Machine-learning estimates, not calculations

At the surrogate HSE06 level, the nearest-neighbour pair of O substituting for N and Al on the B sublattice in cubic BN shows a binding energy (positive if they attract) (Al_B(0) + O_N(-1) → Al_B–O_N(-1)) of 1.54 eV.

According to ML-estimated r2SCAN, Y_Ti with a neighbouring V_Ti in the -5 charge state in TiO2 in I41/amd (anatase) has an energy barrier for diffusion (excluding formation) of 2.23 eV.

According to ML-HSE06, Sn on In's site next to interstitial Li in bixbyite In2O3 has an association energy for Sn_In(+1) + Li_i(+1) → Sn_In–Li_i(+2) of -0.35 eV.

According to ML-estimated HSE06, the Te_As-Fe_i pair in CuAu-I ordered InGaAs2 (an ordered alloy) has a Fermi-level-dependent binding energy at the valence band's top of -0.31 eV.

At the ML-estimated HSE06 level, a complex of a Sn_Al substitution and Sn at an Al site in α-Al2O3 shows a Fermi-level-dependent binding energy at the valence band's top of -0.47 eV.

According to ML-estimated HSE06, the N-on-O substitution with the F interstitial as its nearest neighbour in wurtzite BeO (remark: shallow levels aren't counted) has a E(-1/-2) − E_VBM of 4.23 eV.

According to ML-predicted HSE06, the nearest-neighbour configuration of B occupying one Ti site and Mn at a site normally held by Ti in antiferrodistortive SrTiO3 has a binding energy of the pair in charge state +2 of 0.34 eV.

At the ML-HSE06 level, the N_C-Na_i pair in 4H-SiC shows a charge-conserving binding energy for N_C(+1) + Na_i(+1) + 2 e⁻ → N_C–Na_i(0) of 0.45 eV.

At the ML-estimated HSE06 level, Zn substituting for Si next to a vacancy on the Si site in alpha-quartz SiO2 in P3221 (remark: shallow levels aren't counted) shows a -1/-2 transition level relative to the CBM (downward) of 4.43 eV.

At the ML-estimated HSE06 level, the N_O substitutional defect adjacent to a single Ni atom replacing Hf in monoclinic HfO2 in P21/c shows a binding energy of the pair in charge state +4 of 2.34 eV.

According to ML-HSE06, the S_O-Si_In pair in crystalline InGaZnO4, with Ga and Zn ordered in rows has a binding energy for S_O(+2) + Si_In(+1) → S_O–Si_In(+3) of -0.08 eV.

According to ML-predicted HSE06, the Ge_Hf-W_Zr complex in Hf0.5Zr0.5O2 in hafnia's polar orthorhombic form, with Hf and Zr in alternate (001) planes has a defect-pair binding energy for Ge_Hf(-2) + W_Zr(-3) → Ge_Hf–W_Zr(-5) of -0.47 eV.